Learned estimates of DFT results for known or invented materials

amorphous SiGeCaO$_x$ (Si:Ge:Ca = 77:14:9) by ML-r²SCAN+rVV10 (remark: a learned potential made the glass) -> gravimetric density 2.55 g/cm3